Properties predicted by machine learning for possibly hypothetical materials

1. triclinic Y3TlIn2P2C4 in P-1, no. 2: ML-r2SCAN modulus of elasticity in shear 33 GPa
2. rhombohedral Pt5Hg4Al4 in R-3m, no. 166: ML-r2SCAN modulus of elasticity in shear 27 GPa
3. tetragonal Ba2GaSbAs4 in I-42m, no. 121: ML-r2SCAN modulus of elasticity in shear 22 GPa
4. orthorhombic AgZnPS4 in Pna2_1, no. 33: ML-r2SCAN+rVV10 modulus of elasticity in shear 20 GPa
5. monoclinic Ca2PtSnO6 in P2_1/c, no. 14: ML-r2SCAN modulus of elasticity in shear 79 GPa
6. triclinic C18H32PbN2O8P2 in P-1, no. 2: ML-r2SCAN+rVV10 modulus of elasticity in shear 7 GPa
7. KBiTi2O6 in Pmm2: ML-r2SCAN modulus of elasticity in shear 39 GPa
8. trigonal Sr2Ca2O2TeS in P3m1, no. 156: ML-r2SCAN modulus of elasticity in shear 34 GPa